Values estimated by a neural network for materials that may not exist (not simulated directly)

Sn6H6TlClO4 in Cmcm, orthorhombic / ML-r²SCAN and r²SCAN+rVV10 / optical dielectric constant 5.70
GdScO3 in P63cm / ML-HSE06, on the structure from r²SCAN / optical dielectric constant ε∞ calculated with HSE06 3.84
Sr15Sn5S12O8 in I4/m / ML-r2SCAN / clamped-ion permittivity ε∞ computed with the r2SCAN functional 5.54
AgCuZn14S16 in I-42m, tetragonal / ML-r2SCAN / clamped-ion permittivity ε∞ computed with the r2SCAN functional 7.55
Hg2Ge3Pb2S8 in I-42m, tetragonal / ML-r2SCAN / clamped-ion permittivity ε∞ computed with the r2SCAN functional 7.71
CsAgAs2O6 in P21/c, monoclinic / ML-r2SCAN / clamped-ion permittivity ε∞ computed with the r2SCAN functional 2.95
CsGd2F7 in Cmmm / ML-r²SCAN and r²SCAN+rVV10 / optical dielectric constant 2.29
Sr2Ca12ZrSe12S4 in P21/m, monoclinic / ML-r²SCAN and r²SCAN+rVV10 / optical dielectric constant 5.30
Ra3In2WO9 in P-43m, cubic / ML-r2SCAN / optical dielectric constant 4.54
NdSm3Sb4O16 in C222, orthorhombic / ML-r2SCAN / optical dielectric constant 3.91
CaCrON in P3m1 / ML-r2SCAN / clamped-ion permittivity ε∞ computed with the r2SCAN functional 7.49
Rb3La6SbAs2O18 in R-3m, rhombohedral / ML-HSE06 / optical dielectric constant 3.52
La3ZrPaO9 in C2221, orthorhombic / ML-HSE06 / optical dielectric constant 4.16
Ba8Li7La8AgSe24 in Cmcm, orthorhombic / ML-HSE06 / optical dielectric constant 5.62
Cs8Np3U4PaSe24 in C2/m, monoclinic / ML-r2SCAN / clamped-ion permittivity ε∞ computed with the r2SCAN functional 7.28
MgSb2F12 in P-1, triclinic / ML-HSE06 / optical dielectric constant 2.06
Mg14MnCoO16 in P4/mmm, tetragonal / ML-r²SCAN+U and HSE06 / optical dielectric constant 3.16
Na2MoF8 in C2, monoclinic / ML-r2SCAN / optical dielectric constant 2.19
FrInSi2Te3S2 in P212121, orthorhombic / ML-r2SCAN / clamped-ion permittivity ε∞ computed with the r2SCAN functional 5.22
Ag4PbMg2SnS8 in P-4 / ML-r2SCAN / clamped-ion permittivity ε∞ computed with the r2SCAN functional 7.09
Ra4SbAsO in I4/mmm / ML-r2SCAN / optical dielectric constant 7.91
Na3IrCl6 in P21/c, monoclinic / ML-r2SCAN / clamped-ion permittivity ε∞ computed with the r2SCAN functional 3.09
BaMn2O(NpO4)2 in C2 / ML-r²SCAN+U and HSE06 / optical dielectric constant 4.90
SrAl2S4 in Pnma, orthorhombic / ML-HSE06 / optical dielectric constant 4.67
Ag2WO4 in Fddd, orthorhombic / ML-r2SCAN / clamped-ion permittivity ε∞ computed with the r2SCAN functional 4.18
CsKTi4Bi2O12 in P1 / ML-r2SCAN / clamped-ion permittivity ε∞ computed with the r2SCAN functional 4.48
TcI3 in C2/m / ML-PBEsol+U / optical dielectric constant 8.8
BaSr3Ti2Ge2O12 in P1, triclinic / ML-HSE06, on the structure from r²SCAN+U / optical dielectric constant 4.53
Li2Mg6Ti16O39 in C2/m, monoclinic / ML-r²SCANh / optical dielectric constant 4.27
BeInGaS4 in I-4, tetragonal / ML-r2SCAN / clamped-ion permittivity ε∞ computed with the r2SCAN functional 5.42
SrSnF6 in P312, trigonal / ML-HSE06 / optical dielectric constant 1.92
Eu4Sc4GaAl7O24 in I41/a, tetragonal / ML-HSE06 / optical dielectric constant 3.74